| Crystal | Functional | Remark | Hole barrier from the first layer into the second [eV] |
|---|---|---|---|
| La0.5Bi0.5AlO3–LaScO3 heterointerface grown on SrHf0.25Ti0.75O3(001) | an ML model of a dielectric-dependent hybrid + spin-orbit coupling | this method failed a lab check | 0.15 |
| SrSn0.75Ti0.25O3/PbZrO3 on SrHfO3(001) | an ML model of a dielectric-dependent hybrid + spin-orbit coupling | this method failed a lab check | -1.18 |